Co3MnSe4 in I-42m by ML-r2SCAN+rVV10 (remark: without LO-TO splitting) → top zone-centre optical mode 247 cm^-1
CsNa2Co6(TmO3)5 in C2 by ML-r²SCAN (remark: without LO-TO splitting) → top zone-centre optical mode 637 cm^-1
InAsSe3 in Pmmm by ML-r2SCAN+rVV10 (remark: without LO-TO splitting) → top zone-centre optical mode 248 cm^-1
O6H6P4S2 in P21/c by ML-r2SCAN+rVV10 (remark: without LO-TO splitting) → top zone-centre optical mode 2981 cm^-1
Ba7Ca14Mo2RuS25 in Cmmm by ML-r²SCAN (remark: without LO-TO splitting) → top zone-centre optical mode 336 cm^-1
AlB12C2 in C2/m by ML-r²SCAN (remark: without LO-TO splitting) → top zone-centre optical mode 1209 cm^-1
Zn3Ni3SnO8 in R-3m by ML-r2SCAN+U (remark: without LO-TO splitting) → top zone-centre optical mode 593 cm^-1
ZnTl2P2 in P63/mmc by ML-r²SCAN (remark: without LO-TO splitting) → top zone-centre optical mode 313 cm^-1
CsLaNb2O7 in Pmc21 by ML-r²SCAN (remark: without LO-TO splitting) → top zone-centre optical mode 911 cm^-1
Zn3Mo3S8 in C2/m by ML-r2SCAN+U (remark: without LO-TO splitting) → top zone-centre optical mode 424 cm^-1
BaAu2O2 in I41/amd by ML-r²SCAN (remark: without LO-TO splitting) → top zone-centre optical mode 553 cm^-1
B2SnWO6 in P-1 by ML-r2SCAN+U (remark: without LO-TO splitting) → top zone-centre optical mode 1364 cm^-1
Ac2Hf2O7 in Fd-3m by ML-r²SCAN (remark: without LO-TO splitting) → top zone-centre optical mode 742 cm^-1
LaGa in Pm-3m by ML-r²SCAN (remark: without LO-TO splitting) → top zone-centre optical mode 123 cm^-1
Ca14Zn7Fe3BiW7O48 in P-1 by ML-r2SCAN+U (remark: without LO-TO splitting) → top zone-centre optical mode 832 cm^-1
Dy6IrO12 in R-3 by ML-r²SCAN (remark: without LO-TO splitting) → top zone-centre optical mode 715 cm^-1
silver antimony selenide in Pnma by ML-r2SCAN+rVV10 (remark: without LO-TO splitting) → top zone-centre optical mode 220 cm^-1
Re5B2P in I4/mcm by ML-r²SCAN (remark: without LO-TO splitting) → top zone-centre optical mode 645 cm^-1
Rb2Ga2 in P-62m by ML-r2SCAN+rVV10 (remark: without LO-TO splitting) → top zone-centre optical mode 229 cm^-1
Mg2Zn2HgS5 in Amm2 by ML-r²SCAN (remark: without LO-TO splitting) → top zone-centre optical mode 384 cm^-1
Dy(SeO3)Br in Pnma by ML-r²SCAN (remark: without LO-TO splitting) → top zone-centre optical mode 876 cm^-1
Cu2ZnGeTeS3 in P1 by ML-r²SCAN (remark: without LO-TO splitting) → top zone-centre optical mode 348 cm^-1
CsCN3O6 in P21/c by ML-r²SCAN (remark: without LO-TO splitting) → top zone-centre optical mode 1766 cm^-1
BaTi8O16 in P-1 by ML-r2SCAN+U (remark: without LO-TO splitting) → top zone-centre optical mode 809 cm^-1
Mg5Ga6O14 in C2/m by ML-r²SCAN (remark: without LO-TO splitting) → top zone-centre optical mode 730 cm^-1
CaZnO2 in C2 by ML-r²SCAN (remark: without LO-TO splitting) → top zone-centre optical mode 595 cm^-1
Ca4Ga2AgRhO10 in C2/c by ML-r²SCAN (remark: without LO-TO splitting) → top zone-centre optical mode 704 cm^-1
Y2RuAu in P4/mmm by ML-r²SCAN (remark: without LO-TO splitting) → top zone-centre optical mode 182 cm^-1
SbAsS3 in Pn-3 by ML-r2SCAN+rVV10 (remark: without LO-TO splitting) → top zone-centre optical mode 378 cm^-1
Ba5TeS4 in C2/m by ML-r2SCAN+rVV10 (remark: without LO-TO splitting) → top zone-centre optical mode 212 cm^-1
RbUO3Br in P-1 by ML-r²SCAN (remark: without LO-TO splitting) → top zone-centre optical mode 834 cm^-1
ZnInAlS4 in I-4 by ML-r²SCAN (remark: without LO-TO splitting) → top zone-centre optical mode 436 cm^-1